Estimates, from a fitted model

# ML-estimated Poisson ratio; ML-estimated melting point [K]
RbBr0.8Se0.2: 0.29, 920
Hf4NbRhN4: 0.28, 2600
B5H24I3O18: 0.28, 530
Er0.9Lu0.1Si1.67: 0.25, 1800
MoPd7: 0.35, 1600
SrH2O2: 0.24, 1000
LaNi4.7Al0.3: 0.31, 1600
Ti0.96Zr0.04N0.93 (Fm-3m): 0.23, 3100